Surrogate-model predictions

| formula | theory | remark | work of separation [J/m²] |
|---|---|---|---|
| rock-salt HoS(100) deposited on rhombohedral CaCN$_{2}$(01-12) | estimated r2SCAN+rVV10 | this method failed a lab check: work of separation | 0.77 |
| Ce(111) on B-ended MgB2(0001) (aluminium diboride structure) | estimated r2SCAN+rVV10 | this method has passed no lab check, and failed one on pairs that react | 5.4 |
| Fm-3m Rh(100) on Pnma TcP3(100) | estimated r2SCAN+rVV10 | this method failed a lab check: work of separation | 4.25 |
| cubic HoTl(100) deposited on monoclinic Hf$_{2}$Te(001) | estimated r2SCAN+rVV10 | - | 1.86 |
| Fm-3m Ni(111) on Cmcm NiB(010) | estimated r2SCAN+rVV10 | - | 3.91 |
| tetragonal Zr$_{3}$Si(110) deposited on C15 ZrW$_{2}$(110) | estimated r2SCAN+rVV10 | - | 4.97 |
| cubic LiZn(110) deposited on fluorite-type NiSi$_{2}$(110) | estimated r2SCAN+rVV10 | - | 2.17 |
| cubic ThN(100) deposited on rhombohedral Ge$_{4}$As$_{2}$Te$_{7}$(0001) | estimated r2SCAN+rVV10 | this method failed a lab check: work of separation | 1.56 |